| formula | symmetry | system | method | remark | result |
|---|---|---|---|---|---|
| Te2Ru3SCl6 | Pmm2 | - | ML-r2SCAN+rVV10 | - | hole mass 3.07 m_e |
| Al3SSeTe | #8 | neutral tellurium vacancy defect, Te-rich growth conditions | ML-r2SCAN+rVV10 | - | defect formation energy 2.78 eV |
| Hf6AgN2 | R-3m | - | ML-r2SCAN meta-GGA | - | estimated band gap 0.00 eV |
| VSe2–1L InSe interface | - | - | ML-r2SCAN+rVV10 with HSE06 band edges | this method failed a lab check | electron barrier 1.05 eV |
| AgSbO(SeO3)2 | Cmcm | (011) surface | ML-r2SCAN+rVV10 | - | ionization energy 5.65 eV |
| In2TiO5 (indium titanate) | #14 | - | ML-HSE06 hybrid DFT | - | electronic permittivity 4.44 |
| As2MnO24Ti3V6 | #1 | - | ML-r2SCAN+U | - | estimated band gap 0.74 eV |
| C2NpRh3Ru3Yb | #99 | (101)-oriented surface | ML-r2SCAN meta-GGA | - | work function 3.68 eV |